Machine-learning estimates, not calculations

We ran estimated r2SCAN+rVV10 on PdS(100) (P42/m) covered by InTe(110) (Fm-3m) (remark: this method failed a lab check: work of separation) and found that its work of separation is 1 J/m².

We ran estimated r2SCAN+rVV10 on Si(100) (Fd-3m) covered by Bi2Se3O10(100) (C2/c) and found that its work of separation is 2.5 J/m².

We ran estimated r2SCAN+rVV10 on GaAs(100) (F-43m) covered by FePt(001) (P4/mmm) (remark: this method failed a lab check: work of separation) and found that its work of separation is 3.4 J/m².

We ran estimated r2SCAN+rVV10 on NdHg(110) (Pm-3m) covered by WSi2(101) (I4/mmm) and found that its work of separation is 2.5 J/m².

We ran estimated r2SCAN+rVV10 on Pd(001) on rock salt-type NaF(001) (remark: this method failed a lab check: a work of adhesion's change between two substrates) and found that its work of separation is 0.5 J/m².

We ran estimated r2SCAN+rVV10 on Fm-3m NaCl(110) on Pnna SnWO4(010) and found that its work of separation is 0.3 J/m².

We ran estimated r2SCAN+rVV10 on InSb(100) (F-43m) covered by NbN(100) (Fm-3m) (remark: this method failed a lab check: work of separation) and found that its work of separation is 0.9 J/m².

When P6/mmm YCo5(10-10) on P63/mmc C(0001) is calculated with estimated r2SCAN+rVV10, the work of separation is 1 J/m².

We ran estimated r2SCAN+rVV10 on BeSiN2(010) (Pna21) covered by SnO2(100) (P42/mnm) and found that its work of separation is 2.8 J/m².

When Mo3B2(100) (P4/mbm) covered by TmTl(110) (Pm-3m) is calculated with estimated r2SCAN+rVV10, the work of separation is 3.2 J/m².

When Au(110) (Fm-3m) covered by Hf2S(0001) (P63/mmc) is calculated with estimated r2SCAN+rVV10, the work of separation is 4.1 J/m².

We ran estimated r2SCAN+rVV10 on CuZn(110) on Ti-ended 211 MAX-type Ti2SC(0001) (remark: this method has passed no lab check, and failed one on pairs that react) and found that its work of separation is 3.8 J/m².

When ZnSb(010) (Pbca) covered by Ta2Si(101) (I4/mcm) is calculated with estimated r2SCAN+rVV10 (remark: this method failed a lab check: work of separation), the work of separation is 2.4 J/m².

We ran estimated r2SCAN+rVV10 on Sr(10-10) (P63/mmc) covered by YH2(111) (Fm-3m) and found that its work of separation is 0.8 J/m².

When I4/mcm CuAl2(211) on I4/mcm Ta2B(211) is calculated with estimated r2SCAN+rVV10, the work of separation is 4 J/m².

We ran estimated r2SCAN+rVV10 on Pm-3m HoTl(100) on P63mc GaN(11-20) (remark: this method failed a lab check: work of separation) and found that its work of separation is 3 J/m².

When W(110) (Pm-3n) covered by TiAl3(101) (I4/mmm) is calculated with estimated r2SCAN+rVV10, the work of separation is 5.3 J/m².

When P6/mmm NbB2(10-11) on P63/mmc MoTe2(0001) is calculated with estimated r2SCAN+rVV10 (remark: this method failed a lab check: work of separation), the work of separation is 0.6 J/m².

We ran estimated r2SCAN+rVV10 on P6/mmm YbSi2(10-11) on P-3m1 ZrSe2(0001) (remark: this method failed a lab check: work of separation) and found that its work of separation is 0.7 J/m².

When Cu3Sn(021) (Pmmn) covered by Ti5Se4(110) (I4/m) is calculated with estimated r2SCAN+rVV10, the work of separation is 1.2 J/m².

When Cu6Sn5(100) (C2/c) covered by Nb2Se3(10-1) (P21/m) is calculated with estimated r2SCAN+rVV10, the work of separation is 0.8 J/m².

We ran estimated r2SCAN+rVV10 on V(110) (Im-3m) covered by VRh3(100) (Pm-3m) and found that its work of separation is 5.6 J/m².

When I41md TaP(001) on Fm-3m Pt(110) is calculated with estimated r2SCAN+rVV10, the work of separation is 5.6 J/m².

We ran estimated r2SCAN+rVV10 on BaZnF4(010) (Cmc21) covered by Mo2N(001) (I41/amd) (remark: this method failed a lab check: work of separation) and found that its work of separation is 0.8 J/m².

We ran estimated r2SCAN+rVV10 on Be(0001) on tugarinovite-type WO2(100) (remark: this method has passed no lab check, and failed one on pairs that react) and found that its work of separation is 1.6 J/m².

We ran estimated r2SCAN+rVV10 on Ibam V6Si5(110) on Pnma Pd3B(001) and found that its work of separation is 3.6 J/m².

When P-3m1 Ge2Sb2Te5(0001) on Cmc21 Si2N2O(010) is calculated with estimated r2SCAN+rVV10, the work of separation is 0.4 J/m².

We ran estimated r2SCAN+rVV10 on P63/mcm Nb5N6(0001) on Pm-3m AuZn(100) and found that its work of separation is 2.2 J/m².

We ran estimated r2SCAN+rVV10 on NbP(001) (I41md) covered by ZrPtGe(001) (Pnma) and found that its work of separation is 4.1 J/m².

When Cmcm ZrSi(010) on P42/n Zr3Ge(100) is calculated with estimated r2SCAN+rVV10, the work of separation is 3.1 J/m².

We ran estimated r2SCAN+rVV10 on Fd-3m Pd13Te3(111) on P6/mmm YCu5(0001) and found that its work of separation is 3.7 J/m².

When LaN(100) (Fm-3m) covered by Ni3Sn4(100) (C2/m) is calculated with estimated r2SCAN+rVV10 (remark: this method failed a lab check: work of separation), the work of separation is 1.8 J/m².